Machine-learning estimates, not calculations

With ML-estimated HSE06, we obtain for the nearest-neighbour pair of Ti substituting for Hf and Cd occupying one Hf site in monoclinic HfO2 (remark: shallow levels aren't counted) a -1/-2 ionization level above the VBM of 1.16 eV.
With ML-estimated HSE06, we obtain for the Ag_Al-N_O complex in corundum (Al2O3) (remark: shallow levels aren't counted) a thermodynamic +1/-1 level above the valence band of 2.18 eV.
Calculations on the P-on-Si substitution adjacent to Cl at a site normally held by N in sinoite (Si2N2O) with ML-estimated HSE06 (remark: shallow levels aren't counted) yield a thermodynamic charge transition level (-2/-3) from the valence band of 6.33 eV.
With estimated HSE06, we obtain for an In atom occupying a Ga site paired with a Mn interstitial in zinc-blende GaAs (remark: shallow levels aren't counted) a transition level above valence band (+1/0) of 0.88 eV.
Calculations on Sc substituting for Al beside a Nb atom occupying an Al site in wurtzite AlN with surrogate HSE06 (remark: shallow levels aren't counted) yield a thermodynamic +2/+1 level above the valence band of 2.9 eV.
With estimated HSE06, we obtain for Co on C's site next to F on C's site in 4H-SiC (space group P63mc) (remark: shallow levels aren't counted) a thermodynamic charge transition level (0/-1) from the valence band of 2.86 eV.
Calculations on an extra Ni atom between lattice sites in the first coordination shell of the K_i defect in rock-salt MgO with ML-estimated HSE06 (remark: shallow levels aren't counted) yield a ε(+4/+3) referenced to the valence band edge of 0.03 eV.
With ML-estimated HSE06, we obtain for a nearest-neighbor pair of a rhenium atom occupying a hafnium site and germanium in place of one hafnium atom in HfZrO4 (space group Pc) (an ordered alloy) (remark: shallow levels aren't counted) a -4/-5 thermodynamic level (from VBM) of 5.32 eV.